{"formula": "Ba2Y2Cu2TeSeS4", "sg": "P-1", "xc": "ML-r2SCAN+rVV10", "mean lattice thermal conductivity with one isotope of each element at 300 K by the Boltzmann equation in r2SCAN [W/(m K)]": 1.80}
{"formula": "Zr3CrFrSe8", "sg": "No. 160", "case": "evaluated at temperature T = 300 K", "xc": "ML-r²SCAN", "isotopically pure lattice thermal conductivity [W/(m K)]": 1.40}
{"formula": "Gd4SeS5", "sg": "No. 12", "case": "evaluated at temperature T = 300 K", "xc": "ML-r²SCAN", "isotopically pure lattice thermal conductivity [W/(m K)]": 3.12}
{"formula": "VNa3Se4", "sg": "No. 161", "xc": "ML-r²SCAN", "mean lattice thermal conductivity with one isotope of each element at 300 K by the Boltzmann equation in r2SCAN [W/(m K)]": 0.39}
{"formula": "NdBa2AsO6", "sg": "No. 148", "case": "evaluated at temperature T = 300 K", "xc": "ML-r²SCAN", "isotopically pure lattice thermal conductivity [W/(m K)]": 1.99}
{"formula": "Be2SrN2", "sg": "No. 140", "case": "evaluated at temperature T = 300 K", "xc": "ML-r²SCAN", "isotopically pure lattice thermal conductivity [W/(m K)]": 16.1}
{"formula": "GaScMgPm4S10", "sg": "No. 1", "xc": "ML-r2SCAN+rVV10", "mean lattice thermal conductivity with one isotope of each element at 300 K by the Boltzmann equation in r2SCAN [W/(m K)]": 1.80}
{"formula": "Fr2ZrO3", "sg": "Cmcm", "case": "at 300 K", "xc": "ML-r²SCAN", "isotopically pure lattice thermal conductivity [W/(m K)]": 1.60}
{"formula": "CsKFe5Si2Rh7O23", "sg": "No. 1", "case": "evaluated at temperature T = 300 K", "xc": "ML-r2SCAN+U", "isotopically pure lattice thermal conductivity [W/(m K)]": 7.9}
{"formula": "Zr3MgN2O4", "sg": "No. 4", "case": "temperature: 300", "xc": "ML-r²SCAN", "mean lattice thermal conductivity with one isotope of each element at 300 K by the Boltzmann equation in r2SCAN [W/(m K)]": 7.7}
{"formula": "Tb3CuGeSe7", "sg": "P63", "xc": "ML-r2SCAN+rVV10", "mean lattice thermal conductivity with one isotope of each element at 300 K by the Boltzmann equation in r2SCAN [W/(m K)]": 1.30}
{"formula": "PtSn2Sr2Cs2C2O10", "sg": "No. 12", "case": "evaluated at temperature T = 300 K", "xc": "ML-r²SCAN", "isotopically pure lattice thermal conductivity [W/(m K)]": 1.02}
{"formula": "Be2GeSiN4", "sg": "No. 7", "xc": "ML-r²SCAN", "mean lattice thermal conductivity with one isotope of each element at 300 K by the Boltzmann equation in r2SCAN [W/(m K)]": 87}
{"formula": "ZrMgN2", "sg": "No. 227", "case": "evaluated at temperature T = 300 K", "xc": "ML-r²SCAN", "isotopically pure lattice thermal conductivity [W/(m K)]": 11.9}
{"formula": "Nb2O5", "sg": "P21", "xc": "ML-r2SCAN+rVV10", "mean lattice thermal conductivity with one isotope of each element at 300 K by the Boltzmann equation in r2SCAN [W/(m K)]": 4.6}
{"formula": "Co4HoBaO7", "sg": "No. 36", "case": "evaluated at temperature T = 300 K", "xc": "ML-r2SCAN+U", "isotopically pure lattice thermal conductivity [W/(m K)]": 2.53}